Formula, Space group, Theory, Result
K3LuO6Sb2, P-3m1, ML-r2SCAN, optical permittivity ε_opt 3.4
LiCaSb, Pnma, ML-r2SCAN, high-frequency dielectric constant ε_∞ (r2SCAN) 9
Pa2S6Sn, C2/c, ML-HSE06, optical permittivity ε_opt 8
Ba3Hf2Nb2O12, P-1, ML-r2SCAN, optical permittivity ε_opt 4.8